Estimates from a network trained on simulations for real and hypothetical materials (not calculations).

According to ML-r2SCAN, La4CoB14 in P4/mnc has a Drude plasma frequency of 2.13 eV.
According to ML-r2SCAN+rVV10, O$_{11}$H$_{11}$Br$_{2}$N$_{2}$Sb in #11 has a hole eff. mass of 17.2 m0.
According to ML-r2SCAN, melt-quenched amorphous Ga$_{2}$O$_{3}$/In$_{2}$O$_{3}$-doped ZnO (9.8 mol% Ga$_{2}$O$_{3}$ and 5.2 mol% In$_{2}$O$_{3}$) (remark: a learned potential made the glass) has a static k value of 12.6.
At the ML-r2SCAN level, crystalline W$_{3}$Tc/a-ZrO$_{2}$, with 2 interfacial O atoms per nm² (remark: a learned potential made the glass; this method failed a lab check) shows an effective workfunction Φ$_{eff}$ of 4.15 eV.
According to ML-r2SCAN+rVV10, NaDyTe$_{4}$ in #125 has a shear modulus of elasticity of 21.7 GPa.
According to ML-r2SCAN, ordered Mg$_{1.5}$Zn$_{0.5}$Pd in #146 has a formation enthalpy of -0.52 eV/atom.
At the ML-r2SCAN level, Y$_{2}$TaCo$_{2}$ in #71 shows a bulk modulus B of 101 GPa.
At the ML-r2SCAN level, Ni and Tm on each other's sites in Tm2Ni12As7 in P-6 (charge: 0) shows an E$_{f}$ (close antisite pair) of 2.49 eV.
According to ML-r2SCAN, La$_{2}$MnGa$_{10}$ in #139 has a bulk modulus B of 74 GPa.
At the ML-r2SCAN+rVV10 level, a (0 0 1) slab of Na$_{2}$BaSnTe$_{4}$ in #121 (from the bulk band edges) shows an ionisation energy of 4.64 eV.
At the ML-r2SCAN+rVV10 with HSE06 band edges level, monolayer MoTe2 on Al(110) (remark: this method failed a lab check) shows an n-SBH of 0.45 eV.
At the ML-r2SCAN level, melt-quenched amorphous Si$_{0.67}$Zr$_{0.17}$K$_{0.16}$O$_{0.64}$N$_{0.75}$ (remark: a learned potential made the glass) shows a static k value of 9.6.
According to ML-PBEsol, FeRh$_{2}$Ge$_{2}$ in #139 has an electrical resistivity at 300 K of 22.9 micro-ohm cm.
According to ML-r2SCAN, Sr$_{2}$MnPt$_{3}$Si$_{4}$ in #156 has a shear modulus of elasticity of 45.7 GPa.
According to ML-r2SCAN, Hf2Sc6Al3Sn in P42/n (remark: without LO-TO splitting) has a highest phonon wavenumber at q = 0 (without LO–TO splitting) of 298 cm-1.
According to ML-r2SCAN, the (10-11) surface of HfRhPt in P63/mmc has a WF of 4.22 eV.